| compound | symmetry | case | method | remark | result |
|---|---|---|---|---|---|
| CuAu(101) on ZrN(110) (rock salt structure) | - | - | ML-r²SCAN+rVV10 | this method failed a lab check | work of separation 2.70 J/m2 |
| rhombohedral AgBiS₂ (silver bismuth sulfide) | R3̄m | (011̄2) face | ML-r²SCAN+rVV10 | - | ionization potential 5.00 eV |
| amorphous SiZnBOx (Si:Zn:B = 75:17:8) | - | - | ML-r²SCAN with HSE06's shift | a learned potential made the glass; this method failed a lab check | predicted optical band gap (Tauc) 5.45 eV |
| cubic Be₄Co₃Ni | Im3̄m | - | ML-r2SCAN meta-GGA | - | formation energy -0.28 eV per atom |
| orthorhombic Bi₂K₃Tl₃ | Cmcm | - | ML-r²SCAN+rVV10 | - | predicted energy gap 0.00 eV |
| Si(100)–ScIr interface, with Zn segregated at the interface | - | - | ML-r²SCAN with HSE06 band edges | this method failed a lab check | Schottky barrier Φn 0.27 eV |
| amorphous NbTiSrOx (Nb:Ti:Sr = 64:27:9) | - | - | ML-r²SCAN with HSE06's shift | a learned potential made the glass; this method failed a lab check | predicted optical band gap (Tauc) 4.16 eV |
| cubic MoO₆Sn₂Ta | Fm3̄m | - | ML-r²SCAN+U+rVV10 | - | modulus of elasticity in shear 77 GPa |
| (001) monoclinic N₄Sc₂Ta₃ surface | C2/m | - | ML-r2SCAN meta-GGA | - | specific surface energy 2.29 J/m2 |
| amorphous SiBSrOx (Si:B:Sr = 59:32:9) | - | - | ML-r²SCAN+rVV10 | a learned potential made the glass | formation energy E_f -2.88 eV per atom |
| NiCo2Ti3(PO4)6 | R3 | - | ML-r²SCAN+U | - | bulk modulus K 143 GPa |
| FeAs2O4 | P42/mbc | Fe migration by the vacancy mechanism, charge: 2, path: the easiest | ML-r²SCAN on a learned potential's paths | - | migration barrier 1.00 eV |
| P4₂/mnm MgF₂(110) on top of Pm3̄m YMg(110) | - | - | ML-r²SCAN+rVV10 | this method failed a lab check | work of separation 1.11 J/m2 |
| kesterite CuInS₄Zn₂ | - | - | ML-HSE06 with spin-orbit coupling where it matters, averaged at 300 K, over all directions | - | average hole effective mass (HSE06) 1.04 m₀ |
| Au | Fm-3m | dilute W solute | ML-r2SCAN meta-GGA | - | dissolution energy from the elemental solute 2.44 eV |
| CuAl on AlN(0001) | - | - | ML-r²SCAN with HSE06 band edges | this method failed a lab check | Schottky barrier Φn 2.45 eV |
| (121) orthorhombic As₂MnV surface | Pmc2₁ | - | ML-r2SCAN meta-GGA | - | E_vac − EF 4.64 eV |
| Cu2YCrO4 | P-3m1 | - | ML-r²SCAN+U | without LO-TO splitting | highest Γ-point phonon frequency 735 cm^-1 |
| Sr2CoAg3Sb4 | P-4m2 | - | ML-r2SCAN meta-GGA | - | predicted energy gap 0.00 eV |
| amorphous Si–S (9 at.% Si and 91 at.% S) | - | - | ML-r²SCAN+D3 | a learned potential made the glass | energy of formation -0.15 eV per atom |
| trigonal GdO₂SeY | P3m1 | - | ML-r2SCAN meta-GGA | without LO-TO splitting | highest Γ-point phonon frequency 458 cm^-1 |
| amorphous Ge–Te–Se–S (14 at.% Ge, 13 at.% Te, 46 at.% Se and 27 at.% S) | - | - | ML-r²SCAN with HSE06's shift | a learned potential made the glass; this method failed a lab check | predicted optical band gap (Tauc) 1.44 eV |
| tetragonal BaIn₃Si | I4mm | - | ML-r2SCAN meta-GGA | - | modulus of elasticity in shear 21.6 GPa |
| amorphous YZrSiNbOx (Y:Zr:Si:Nb = 57:20:14:9) | - | - | ML-r2SCAN meta-GGA | a learned potential made the glass | static dielectric constant 18.2 |